Machine-learning estimates, not calculations

formula, method, remark, work per unit area to separate the interface into two free surfaces [J/m²]
Pm-3m YPt3(100) on Fm-3m NaBr(110), surrogate r2SCAN+rVV10, this method failed a lab check: work of separation, 0.72